ML estimates for real and hypothetical materials.

* PbSi₃O₈ (010) (space group Cc, no. 9): ML-r²SCAN ionization energy 7.5 eV
* Mg₃WO₆ (space group R-3, no. 148), interstitial lithium atom: an ML model of the study of a defect (r²SCAN, against HSE06's band edges) (remark: further charges may be stable) defect's formation energy in mid-gap, under the growth that favours it -0.3 eV